Predictions of a model fitted to DFT for real and hypothetical materials (not calculations).

crystal & space group & functional & remark & predicted band gap [eV] \\
\hline
RbLaMgSe$_{3}$ & Cmcm & ML-hybrid DFT (HSE06) & - & 3.3 \\
trigonal KRb5MnTl2H11 & P-3m1 & ML-hybrid DFT (HSE06) & - & 0.6 \\
rhombohedral La15BiAl16O48 & R32, #155 & ML-hybrid DFT (HSE06) & - & 4.7 \\
KCu4O(PO4)2Cl & P21/c & ML-hybrid DFT (HSE06) & - & 3.6 \\
Sn5Ti11O32 & I-4m2 & ML-hybrid DFT (HSE06) & - & 3.7 \\
C$_{18}$H$_{18}$N$_{4}$O$_{4}$ & P-1 & ML-hybrid DFT (HSE06) & - & 3.3 \\
HLu(SeO$_{4}$)$_{2}$ & R-3 & ML-hybrid DFT (HSE06) & - & 6.0 \\
BaLuAgSe$_{2}$S & Pca2$_{1}$ & ML-hybrid DFT (HSE06) & - & 2.1 \\
ScNi4Cd & F-43m & ML-hybrid DFT (HSE06) & - & 0.0 \\
rhombohedral TbIn3F6 & R3, #146 & ML-DD-r2SCANH & 4f levels left out & 4.1 \\
K(O2)2 & P-1 & ML-PBE0 & - & 2.7 \\
Nb$_{12}$S$_{29}$ & C2/m & ML-hybrid DFT (HSE06) & - & 0.0 \\